## cubic BaSe(100) on monoclinic Li3TaO4(001)
ML-r2SCAN+rVV10 with HSE06 band edges results
CBM of BaSe relative to Li3TaO4: -0.99 eV

## orthorhombic SiS2(100) on monoclinic BiO2(11-1)
ML-r2SCAN+rVV10 with HSE06 band edges results
CBM of SiS2 relative to BiO2: 1.63 eV

## trigonal InSiTe3(0001) on cubic Si(100)
ML-r2SCAN+rVV10 with HSE06 band edges results
CBM of InSiTe3 relative to Si: -0.33 eV

## pyrochlore-type La2Zr2O7(110) on cubic CdSe(100)
ML-r2SCAN+rVV10 with HSE06 band edges results
CBM of La2Zr2O7 relative to CdSe: 2.39 eV

## Cmcm BaPdS2(110) on P63/mmc MoSe2(0001)
ML-r2SCAN+rVV10 with HSE06 band edges results
CBM of BaPdS2 relative to MoSe2: 0.31 eV

## P-3m1 SrMg2Sb2(0001) on P-4m2 CdZnTe2(100) [zincblende (110)]
ML-r2SCAN+rVV10 with HSE06 band edges results
CBM of SrMg2Sb2 relative to CdZnTe2: 0.16 eV

## wurtzite-stannite Cu2HgSiSe4(110) on tetragonal BaTiO3(100)
ML-r2SCAN+rVV10 with HSE06 band edges results
CBM of Cu2HgSiSe4 relative to BaTiO3: -0.05 eV

## hexagonal MoS2(0001) on trigonal Te(10-10)
ML-r2SCAN+rVV10 with HSE06 band edges results
CBM of MoS2 relative to Te: 0.17 eV

## orthorhombic SiSe2(110) on cubic BaSnO3(100)
ML-r2SCAN+rVV10 with HSE06 band edges results
CBM of SiSe2 relative to BaSnO3: 0.05 eV

## P21/m ZrSe3(001) on I4/mmm Ba2SnO4(001)
ML-r2SCAN+rVV10 with HSE06 band edges results
CBM of ZrSe3 relative to Ba2SnO4: -3.40 eV

## tetragonal Ba2ZnN2(001) on half-Heusler YPtSb(110)
ML-r2SCAN+rVV10 with HSE06 band edges results
CBM of Ba2ZnN2 relative to YPtSb: -0.52 eV

## tetragonal PtS(101) on hexagonal WSe2(0001)
ML-r2SCAN+rVV10 with HSE06 band edges results
CBM of PtS relative to WSe2: 0.04 eV

## trigonal BiPO4(10-10) on trigonal B2O3(01-11)
ML-r2SCAN+rVV10 with HSE06 band edges results
CBM of BiPO4 relative to B2O3: -3.08 eV

## Ia-3 Mg3P2(110) on Fd-3m C(100)
ML-r2SCAN+rVV10 with HSE06 band edges results
CBM of Mg3P2 relative to C: -3.64 eV

## tetragonal Ca2ZnN2(001) on sulvanite-type Cu3VSe4(110)
ML-r2SCAN+rVV10 with HSE06 band edges results
CBM of Ca2ZnN2 relative to Cu3VSe4: 0.73 eV

## cubic PbS(100) on tetragonal AgYTe2(001)
ML-r2SCAN+rVV10 with HSE06 band edges results
CBM of PbS relative to AgYTe2: -0.91 eV

## cubic perovskite RbCaF3(110) on orthorhombic AlInN2(010) [wurtzite (10-10)]
ML-r2SCAN+rVV10 with HSE06 band edges results
CBM of RbCaF3 relative to AlInN2: 1.97 eV

## F-43m GaP(100) on P63/mmc MoTe2(0001)
ML-r2SCAN+rVV10 with HSE06 band edges results
CBM of GaP relative to MoTe2: 1.37 eV

## cubic InAs(110) on wolframite-type ZnWO4(110)
ML-r2SCAN+rVV10 with HSE06 band edges results
CBM of InAs relative to ZnWO4: -0.91 eV

## 4H-CdBr2(0001) [4H polytype] on t-ZrO2(001)
ML-r2SCAN+rVV10 with HSE06 band edges results
CBM of CdBr2 relative to ZrO2: -0.95 eV

## cubic perovskite RbCaF3(110) on rhombohedral Al2O3(0001)
ML-r2SCAN+rVV10 with HSE06 band edges results
CBM of RbCaF3 relative to Al2O3: -1.45 eV

## cubic LiCl(100) on hexagonal CdS(11-20)
ML-r2SCAN+rVV10 with HSE06 band edges results
CBM of LiCl relative to CdS: 4.07 eV

## trigonal MgO2H2(0001) on tetragonal CuBSe2(101)
ML-r2SCAN+rVV10 with HSE06 band edges results
CBM of MgO2H2 relative to CuBSe2: 2.09 eV

## orthorhombic LaBO3(101) on rhombohedral RbLaO2(10-14)
ML-r2SCAN+rVV10 with HSE06 band edges results
CBM of LaBO3 relative to RbLaO2: 0.71 eV